a film of a-B0.8Si0.2O1.37N0.15 on gallium nitride was studied in ML-r²SCAN with hybrid band edges (remark: a learned potential made the glass; this method failed a lab check), where its conduction band offset (barrier for electrons) equals 4.44 eV.
Within ML-r²SCAN with hybrid band edges, a film of a-Pd0.8La0.2O1.9 on 4H-SiC (remark: a learned potential made the glass; this method failed a lab check) is found to have a conduction band offset (barrier for electrons) of -0.29 eV.